Estimates for ideal, clean interfaces

Crystal  Theory  Remark  Work of separation [J/m2]
Pm-3m YPd3(111) on P63/m Si3N4(10-10)  ML-predicted r²SCAN+rVV10  this method failed a lab check: work of separation  2.6
V$_2$C(110) covered by Ir(001)  ML-predicted r²SCAN+rVV10  this method has passed no lab check, and failed one on pairs that react  5.8
P4/mbm Nb3Si2(110) on P63/mmc PtSn(10-11)  ML-predicted r²SCAN+rVV10  -  3.7
cubic Li$_2$S(110)/rhombohedral BaSiF$_6$(11-20) junction  ML-predicted r²SCAN+rVV10  -  0.4
Pm-3m SrMnO3(100) on Pnma MoO3(100)  ML-predicted r²SCAN+rVV10  -  1.1
tetragonal TaRu(110)/tetragonal Hf$_2$Ge(112) junction  ML-predicted r²SCAN+rVV10  -  3.9
hexagonal ScB$_2$(11-20)/orthorhombic Sr$_2$Sn(001) junction  ML-predicted r²SCAN+rVV10  this method failed a lab check: work of separation  1.5
tetragonal Pt$_2$Si(101)/TaN(10-10) (P-6m2) junction  ML-predicted r²SCAN+rVV10  -  1.4
P-6m2 GaSe(0001) on R-3m SmSI(0001)  ML-predicted r²SCAN+rVV10  -  0.2
tetragonal ZrH$_2$(112)/orthorhombic ZnSb(010) junction  ML-predicted r²SCAN+rVV10  this method failed a lab check: work of separation  1.6
cubic SrSe(100)/monoclinic Ga$_4$GeO$_8$(20-1) junction  ML-predicted r²SCAN+rVV10  -  0.5
hexagonal Ho(0001)/SiC(111)A (F-43m) junction  ML-predicted r²SCAN+rVV10  this method failed a lab check: work of separation  4.5
α-Ti$_3$SiC$_2$(10-12)/cubic TaN(100) junction  ML-predicted r²SCAN+rVV10  -  3.2
tetragonal Zr$_3$Te(110)/cubic GaAs(110) junction  ML-predicted r²SCAN+rVV10  this method failed a lab check: work of separation  3.3
cubic La(100)/tetragonal Co$_2$B(101) junction  ML-predicted r²SCAN+rVV10  -  3.6
hexagonal CdS(11-20)/cubic AlAs(110) junction  ML-predicted r²SCAN+rVV10  -  0.8